Within ML-DFT (r2SCAN), ferrous dititanate (#15) is found to have a Debye temp. (from avg. phonon frequency) of 709 K.

Mg2CoCr3O8 (R-3m) was studied in ML-DFT (r2SCAN), where its Debye temp. (from avg. phonon frequency) equals 821 K.

Within ML-DFT (r2SCAN), BePbN₂ (beryllium lead nitride) (#122) is found to have a Debye temp. (from avg. phonon frequency) of 821 K.

Within ML-r2SCAN+rVV10, BaSr₅S₆ (barium strontium sulfide) (#12) is found to have a Debye temp. (from avg. phonon frequency) of 300 K.

I₂O₂F₃ (#15) was studied in ML-DFT (r2SCAN), where its Debye temp. (from avg. phonon frequency) equals 513 K.

lithium indium double tungstate (#15) was studied in ML-r2SCAN+U, where its Debye temp. (from avg. phonon frequency) equals 744 K.

Within ML-r2SCAN+rVV10, Sn₂(BF₄)F₃ (#62) is found to have a Debye temp. (from avg. phonon frequency) of 620 K.

Within ML-r2SCAN+U, SrNiPtO₄ (strontium nickel platinum oxide) (#2) is found to have a Debye temp. (from avg. phonon frequency) of 661 K.